Estimates, from a fitted model

For each compound: ML-estimated band gap [electronvolts]; ML-estimated Debye temperature Θ_D [kelvins]
RbCd0.99Mn0.01CO3F is 5.0 300
tetragonal AlBrO (space group P4/nmm, No. 129) is 6.3 330
MnFeCuO6 is 0.78 420
Al2WS6 is 1.9 250
Fe3Ga3BN7 is 1.8 530
Ca0.2Sr0.8AlZn2N3 is 2.6 500
AgPrS8Sn3 is 1.3 250
Fe4Na3EuO12 is 0.44 520